Rough figures, taken from calculations and perturbed at random

formula  space group  system  method  remark  result
hexagonal boron nitride  P6$_3$/mmc, hexagonal  chlorine diffusing interstitially, charge state -1  approximate DFT (r2SCAN)  -  migration barrier (within the (0 0 1) plane) 0.02 eV
zircon-type ZrSiO$_4$  I4$_1$/amd, tetragonal  phosphorus diffusing interstitially, charge state -1  approximate DFT (r2SCAN)  -  migration barrier (along [0 0 1]) 0.96 eV
Ge (germanium)  -  chlorine diffusing interstitially, charge state +1  approximate DFT (r2SCAN)  -  migration barrier (in all three dimensions) 1.99 eV
GaP  F-43m  Zn migration by the interstitial mechanism, zinc-blende, charge 0  approximate DFT (r2SCAN)  -  migration barrier (in all three dimensions) 0.73 eV
AlAs (aluminium arsenide)  -  fluorine diffusing interstitially, charge state -1  approximate DFT (r2SCAN)  -  migration barrier (in all three dimensions) 1.45 eV
SiC  P63mc  Sn migration by the vacancy mechanism, 4H, on Si's site, paired with a vacancy of Si, charge 0, unpaired electrons: 2  approximate hybrid DFT (HSE06)  -  migration barrier (within the (0 0 1) plane) 6.5 eV
wurtzite beryllium monoxide  P6$_3$mc, hexagonal  migration of the Zn$_{\mathrm{Be}}$–V$_{\mathrm{Be}}$ pair, charge state -2  approximate DFT (r2SCAN)  -  migration barrier (within the (0 0 1) plane) 1.35 eV
zinc-blende boron monoarsenide  F$\bar{4}$3m, cubic  sodium diffusing interstitially, charge state +1  approximate DFT (r2SCAN)  -  migration barrier (in all three dimensions) 1.84 eV
Nb  Im-3m  Mn migration by the vacancy mechanism, bcc, on Nb's site, paired with a vacancy of Nb  approximate DFT (r2SCAN)  -  migration barrier (in all three dimensions) 0.38 eV
W (wolfram)  -  migration of the Co$_{\mathrm{W}}$–V$_{\mathrm{W}}$ pair  approximate DFT (r2SCAN)  -  migration barrier (in all three dimensions) 1.57 eV
diamond-cubic carbon  Fd$\bar{3}$m, cubic  migration of the As$_{\mathrm{C}}$–V$_{\mathrm{C}}$ pair, charge state -1  approximate DFT (r2SCAN)  r2SCAN's barrier changed by -0.77 eV from the smaller supercell to the larger, so it may not be converged in the cell's size  migration barrier (in all three dimensions) 8.63 eV
β-trisilicon tetranitride  P6$_3$/m, hexagonal  argon diffusing interstitially, charge state 0  approximate DFT (r2SCAN)  -  migration barrier (along [0 0 1]) 0.32 eV
ZnS  F-43m  Co migration by the interstitial mechanism, zinc-blende, charge +2, unpaired electrons: 3  approximate DFT (r2SCAN)  -  migration barrier (in all three dimensions) 0.54 eV
bixbyite diindium trioxide  Ia$\bar{3}$, cubic  migration of the Mg$_{\mathrm{In}}$–V$_{\mathrm{In}}$ pair, charge state -4  approximate DFT (r2SCAN)  The guest and the vacancy have formal charges of one sign, so they may repel, and be kept together only by the definition  migration barrier (in all three dimensions) 1.88 eV
GeO2  P3121  La migration by the interstitial mechanism, α-quartz, charge +3  approximate hybrid DFT (HSE06)  -  migration barrier (along [0 0 1]) 0.17 eV
LaAlO3  R-3c  S migration by the vacancy mechanism, rhombohedral, on O's site, paired with a vacancy of O, charge +2  approximate DFT (r2SCAN)  -  migration barrier (in all three dimensions) 1.32 eV
La2O3  P-3m1  P migration by the interstitial mechanism, hexagonal, charge -1  approximate DFT (r2SCAN)  -  migration barrier (within the (0 0 1) plane) 1.3 eV
Al2O3  C2/m  N migration by the interstitial mechanism, θ-phase, charge -1  approximate DFT (r2SCAN)  -  migration barrier (along [0 1 0]) 1.38 eV
SrTiO3  I4/mcm  Si migration by the interstitial mechanism, tetragonal, charge +4  approximate DFT (r2SCAN)  -  migration barrier (in all three dimensions) 1.21 eV
NiSi2  Fm-3m  Ti migration by the vacancy mechanism, fluorite-type, on Ni's site, paired with a vacancy of Ni  approximate DFT (r2SCAN)  In r2SCAN the search met a form with two or more host atoms on other elements' sites, 1.3 eV under the path's top; The r2SCAN search in 96 sites also met a path whose top is at only about 2.2 eV  migration barrier (at least along [1 0 1]) 2.8 eV
bulk 2H-tungsten(IV) sulfide  P6$_3$/mmc, hexagonal  tin diffusing interstitially, charge state +2  approximate DFT (r2SCAN)  r2SCAN's barrier changed by -0.31 eV from the smaller supercell to the larger, so it may not be converged in the cell's size  migration barrier (within the (0 0 1) plane) 1.57 eV